Ca₆CuN₂ (C2/m) by ML-r²SCAN+rVV10 => unscreened plasma frequency 2.52 eV